TiSi<sub>2</sub>(001) [Fddd] contact to rhombohedral RbHoO<sub>2</sub>(10-11)
functional: ML-r2SCAN+rVV10 with HSE06 band edges
remark: this method failed a lab check; 4f levels left out
electron barrier: 1.14 eV